At the ML-r²SCAN+U level, HfZnCl3F3 (space group P-1) shows a Debye temperature from the mean phonon frequency of 415 K.

According to ML-r²SCAN+rVV10, tetragonal Mg$_4$Te$_3$Se (space group I$\bar{4}$2m) (calculated at 300 K) has a 90% quantile of the κ$_L$-weighted phonon frequency distribution of 73.7 cm⁻¹.